Neural-network predictions for real and hypothetical materials (not first-principles results)

ML-r²SCAN predicts that Ca2HoBiMn4O12 (#6) has a shear modulus of 82 GPa.
ML-r²SCAN predicts that Fe3Pd4Ti7 (#71) has a shear modulus of 51 GPa.
ML-r²SCAN gives LiLa2LuTi2O8F2 (C2/c) a shear modulus of 61 GPa.
ML-r²SCAN predicts that Si26C27Ge (#216) has a shear modulus of 200 GPa.
ML-r²SCAN gives Na4SnSe4 (#114) a shear modulus of 10 GPa.
ML-r²SCAN gives Cs2RaPb(CO3)SeF2 (#187) a shear modulus of 14 GPa.
ML-r²SCAN+U predicts that RbCoF4 (#2) has a shear modulus of 17 GPa.
ML-r²SCAN gives HfZr2Ti3N2 (I4mm) a shear modulus of 87 GPa.
ML-r²SCAN predicts that La2Ga12Rh6N (#65) has a shear modulus of 66 GPa.
ML-r²SCAN gives Se2CrSiS4 (#121) a shear modulus of 12 GPa.
ML-r²SCAN gives MgTi3O7 (#62) a shear modulus of 41 GPa.
ML-r²SCAN+rVV10 gives Zr2NbBi (#123) a shear modulus of 50 GPa.